Surrogate-model predictions

ML-estimated r2SCAN+rVV10 gives YPt2 (110) on top of YFeO3 (100) (remark: this method failed a lab check: work of separation) an interfacial work of separation of 2.86 J/m^2. ML-estimated r2SCAN+rVV10 gives Ni (100) on top of Pt2Si (112) an interfacial work of separation of 3.89 J/m^2. ML-estimated r2SCAN+rVV10 gives LiPd (10-11) on top of Ti5Se4 (100) an interfacial work of separation of 1.35 J/m^2. ML-estimated r2SCAN+rVV10 gives MnIr (112) on top of TaNi3 (001) an interfacial work of separation of 4.3 J/m^2. ML-estimated r2SCAN+rVV10 predicts that Fm-3m Pt(111) on Pnma SrRuO3(010) has an interfacial work of separation of 2.24 J/m^2. ML-estimated r2SCAN+rVV10 predicts that La2O2S (01-11) on top of CaZn2As2 (10-11) has an interfacial work of separation of 1.17 J/m^2. ML-estimated r2SCAN+rVV10 gives ScPO4 (110) on top of CaGa4O7 (100) an interfacial work of separation of 1.13 J/m^2. ML-estimated r2SCAN+rVV10 predicts that TaS2 (0001) on top of Ge (100) (remark: this method failed a lab check: work of separation) has an interfacial work of separation of 1.11 J/m^2. ML-estimated r2SCAN+rVV10 gives Al (110) on top of VNi3 (001) an interfacial work of separation of 4.01 J/m^2. ML-estimated r2SCAN+rVV10 gives PtAs2 (100) on top of NdOCl (001) an interfacial work of separation of 0.59 J/m^2. ML-estimated r2SCAN+rVV10 predicts that P63/mmc Co(10-10) on Fm-3m Ag(111) has an interfacial work of separation of 2.77 J/m^2. ML-estimated r2SCAN+rVV10 predicts that CuInSe2 (110) on top of Rb2TeCl6 (110) has an interfacial work of separation of 0.4 J/m^2. ML-estimated r2SCAN+rVV10 predicts that Ni2In3 (0001) on top of CaWO4 (112) (remark: this method failed a lab check: work of separation) has an interfacial work of separation of 0.61 J/m^2. ML-estimated r2SCAN+rVV10 gives Zr5Ge3 (10-10) on top of SiSe2 (010) (remark: this method failed a lab check: work of separation) an interfacial work of separation of 2.16 J/m^2. ML-estimated r2SCAN+rVV10 gives Pd16S7 (110) on top of Ni2Si (001) an interfacial work of separation of 3.47 J/m^2. ML-estimated r2SCAN+rVV10 predicts that AgGaTe2 (101) on top of Xe (111) has an interfacial work of separation of 0.16 J/m^2.